Approximate values: calculated results with some random noise added.

The approximate r2SCAN+rVV10 with HSE06 band edges result for the CBO (film relative to the substrate) of a film of SnTe (100) on As2SO6 (001) is -1.78 eV.
Based on approximate r2SCAN+rVV10 with HSE06 band edges, the CBO (film relative to the substrate) for a film of trigonal GeO2 (10-10) on Bi2MoO6 (120) is estimated at about 1.47 eV.
The value we adopt for the approximate r2SCAN+rVV10 with HSE06 band edges CBO (film relative to the substrate) of a film of ZnAl2S4 (111) on SrIn2P2 (0001) is 0.53 eV.
The approximate r2SCAN+rVV10 with HSE06 band edges number for the CBO (film relative to the substrate) of a film of NdOCl (001) on Ca4Al6O13 (100) (remark: 4f levels left out) is about -0.8 eV.
